These calculated values have been blurred a little, so none is exact.

Question: For the N<sub>i</sub>-Nb<sub>Hf</sub> complex in monoclinic HfO<sub>2</sub> (P2<sub>1</sub>/c, #14) (remark: Nb_Hf–N_i can rearrange into a lower defect; N_i can rearrange into a lower defect), what is the pairing energy (energy released on pairing) for (Nb<sub>Hf</sub>-N<sub>i</sub>)<sup>+4</sup> formed from Nb<sub>Hf</sub><sup>+1</sup> + N<sub>i</sub><sup>+3</sup> in approximate r²SCAN? Answer: about -0.2 eV.
For the V<sub>P</sub>-V<sub>In</sub> complex in zinc-blende InP, approximate HSE06 gives the metastable (0/−1) acceptor level below the conduction band as about 0.13 eV.
Within the approximate HSE06 approximation, the metastable (+1/0) donor level below the conduction band for the V<sub>Si</sub>-V<sub>O</sub> complex in α-quartz SiO<sub>2</sub> (P3<sub>2</sub>21, #154) takes the value 6.19 eV.
In the approximate r²SCAN description of vacancy-mediated Nb diffusion on the Ag sublattice in fcc Ag (Fm-3m, #225), the solute-vacancy binding energy (positive = attractive) is 0.02 eV.
At the approximate r²SCAN+rVV10 with HSE06 band edges level, the electron barrier from MoSi<sub>2</sub>N<sub>4</sub> into CdCl<sub>2</sub> for the CdCl<sub>2</sub>/MoSi<sub>2</sub>N<sub>4</sub> vdW heterojunction is -0.20 eV.
Turning to Si in place of Ga or In at the interface of In0.25Ga0.75As on GaAs(001) (1.56×10¹⁴ per cm²), the approximate HSE06 energy to transfer the dopant from the GaAs interior to the interface amounts to 0.0 eV.
